Estimates for ideal, clean interfaces

[estimated r2SCAN+rVV10] tetragonal ZnP2(001) on top of cubic KCl(100): work of separation (WoS) = 0.25 J/m²
[estimated r2SCAN+rVV10] β-Ta2N(10-10) on top of L12 NbRh3(111): work of separation (WoS) = 4.69 J/m²
[estimated r2SCAN+rVV10] tetragonal Sn(100) on top of fcc Cu(100): work of separation (WoS) = 2.06 J/m²
[estimated r2SCAN+rVV10] tetragonal NbAs(101) on top of zircon-type TbVO4(110) (remark: this method failed a lab check: work of separation): work of separation (WoS) = 1.36 J/m²